Approximate values from a learned model for known or invented materials:

1. ZnGeAs2 in I-42d, antisite germanium on the zinc sublattice: ML-DD-RSH-CAM (remark: further charges may be stable) charge-state transition level (0/+1) referenced to the VBM 1.05 eV
2. interface between Ti(0001) and Ti-ended TiB2(0001): ML-r2SCAN+rVV10 (remark: this method failed a lab check) separation work 4.74 J/m^2
3. AlF3 in R-3c, O on F's site: ML-DD-RSH-CAM (remark: further charges may be stable) charge-state transition level (0/+1) referenced to the VBM 4.46 eV
4. Sc3Y2Sb3 in P63/mcm: ML-r2SCAN ΔEf -1.01 eV atom⁻¹
5. Ag6Zn3Al2 in R-3m, (0001) surface: ML-r2SCAN work function Φ 4.31 eV
6. MgZr5Al3 in P63/mcm: ML-r2SCAN plasma energy 2.94 eV
7. LaIn3GaBr9 in Pnma: ML-DD-RSH-CAM with spin-orbit coupling estimated Eg 3.96 eV
8. Ta3Sb–a-SiO2 interface: ML-r2SCAN (remark: a learned potential made the glass) work of separation W_sep without relaxation 0.45 J/m^2
9. Pd8Fe in I4/mmm, (411) surface: ML-r2SCAN work function Φ 4.84 eV
10. monolayer GaS on PdTe2: ML-r2SCAN+rVV10 with HSE06 band edges (remark: this method failed a lab check) n-type barrier height 1.12 eV
11. AlAs1−xSbx (x = 0.9375)/InxAl1−xAs (x = 0.9375) heterojunction, (001) orientation, at the in-plane lattice constant of In0.0625Ga0.9375Sb: ML-HSE06 + spin-orbit coupling (remark: this method failed a lab check) band offset VBM(AlAs0.0625Sb0.9375) − VBM(In0.9375Al0.0625As) 0.14 eV
12. ZnSe/Si1−xAsx (x = 0.75) heterojunction, (001) orientation, at the in-plane lattice constant of Si0.25Ge0.75: ML-HSE06 + spin-orbit coupling (remark: this method failed a lab check) band offset VBM(ZnSe) − VBM(Si0.25As0.75) -0.60 eV